compound  space group  functional  predicted VBM–CBM gap [eV]
GdTlSi2SeS6  P1, #1  ML-hybrid DFT (HSE06)  2.77
Rb2TaF7  C2/c, #15  ML-hybrid DFT (HSE06)  7.73
O12H13S2N  P2  ML-hybrid DFT (HSE06)  7.55
Ca3Hf3Cr2N7  P-421m, #113  ML-hybrid DFT (HSE06)  0.00
NTaP2O7  Cmc21  ML-hybrid DFT (HSE06)  4.40
LiAg3Pt2O6  C2/m, #12  ML-hybrid DFT (HSE06)  2.21
Ba6HgMn5Si6O24  P1  ML-hybrid DFT (HSE06)  2.61
C11H17N3O4S  P-1, #2  ML-hybrid DFT (HSE06)  3.90
Mg2ZnO3  Cmcm, #63  ML-HSE06+D3  4.28
Co2Ge  Pnma, #62  ML-hybrid DFT (HSE06)  0.00
CdZrO3  R3c, #161  ML-hybrid DFT (HSE06)  4.49
RbIn4As3Te2  P-4m2  ML-G0W0 with spin-orbit coupling  0.76
Mg9Nb3Co2RhO21  Aea2, #41  ML-hybrid DFT (HSE06)  2.84
Na2AgYbCl6  Fm-3m, #225  ML-hybrid DFT (HSE06)  2.23
Cs2NaLiS2  Ibam, #72  ML-hybrid DFT (HSE06)  3.70
K2Sr3(O2)4  C2/m  ML-hybrid DFT (HSE06)  4.45